At the ML-r2SCAN+rVV10 with HSE06 band edges level, Fm-3m Ag(100) on R-3c IrF3(01-12) (remark: this method failed a lab check) shows an electron barrier of 2.2 eV.
At the ML-r2SCAN+rVV10 with HSE06 band edges level, Pnma Cr3C(011) on P-1 In4Sn3O12(001) (remark: this method failed a lab check) shows an electron barrier of -0.5 eV.
According to ML-r2SCAN+rVV10, Al1 Cu1 In1(001) surface (space group P4/nmm, No. 129) has a work function of 4.2 eV.
At the ML-r2SCAN+rVV10 level, Bi(0001)/spinel-structured ZnGa2O4(001) (remark: this method failed a lab check) shows a work of separation of 0.5 J/m².
At the ML-r2SCAN+rVV10 level, Ni(111) on NaCl(001) (rock salt structure) (remark: this method failed a lab check) shows a work of separation of 0.5 J/m².
According to ML-r2SCAN with HSE06 band edges, a Vac_V center in N3 Sr2 V1 (space group Cmce, No. 64) (at the chemical potential limit most favorable to the defect) (remark: further charges may be stable) has a formation energy with Fermi level in mid gap of 3.3 eV.
According to ML-r2SCAN+rVV10, Ba1 Cd1 Si1 Te4 (space group P4/nbm, No. 125) has a mean electron effective mass of 0.3 electron masses.
At the ML-r2SCAN meta-GGA level, La/Sc site exchange in La1 Sc3 (space group Fm-3m, No. 225) (charge: 0) shows an energy to exchange two nearby atoms of 0.2 eV.
According to ML-r2SCAN+D4, Ac1 Bi1 O1 S2(100) surface (space group C2/m, No. 12) has an ionization potential of 5.2 eV.
At the ML-r2SCAN+rVV10 level, Al2 Br12 Ga1 Pr1 (space group P3, No. 143) shows a hole mass of 11 m_e.
At the ML-r2SCAN, from the Fermi surface level, CZGeSe (space group I-42m, No. 121) shows a mean plasma frequency of 0.7 eV.
According to ML-r2SCAN meta-GGA, Al1 Pd2 Sb1 Zr2 (space group I-42d, No. 122) has a mean electron effective mass of 0.7 electron masses.